Estimates, from a fitted model

For each compound: ML-estimated longitudinal acoustic velocity [m/s]; ML-estimated Debye temperature [K]; ML-estimated temperature of fusion [K]; ML-estimated thermal conductivity [W/(m K)]
As3K2Pd3 = 3211 184 1028 14.4
Ge0.95Si0.05Mn2B12 = 10918 1029 2038 21.8
MgZn(GeO3)2 = 6520 516 1629 5.1
SiC1.017S0.003B0.012 = 12037 1087 2714 173
Mo2Ni2P5 (molybdenum nickel phosphide) = 6976 494 1503 11.0
LuNi0.96Co0.04P = 4956 340 1865 12.1
Zr-Fe-Pd compound ZrFePd = 5070 310 1579 12.5
CrSbZr = 4953 329 1817 4.91
Sr4Cr6SeO25 = 4310 318 1047 1.78
La3Mg2 = 3308 183 976 6.3
Cr3B3.9Al0.1 = 9064 889 2205 21.1
Cu2Ga0.04Ge0.96Se3 = 3605 242 982 1.61
Cu0.7Ag0.3CdInSe3 = 3735 191 1157 1.20
ZrBr4 (zirconium bromide) = 2237 127 593 0.93
Yb3Al5S12 = 5208 324 1522 2.03
Ca0.99Cd0.01H2O2 = 5106 406 1022 13.0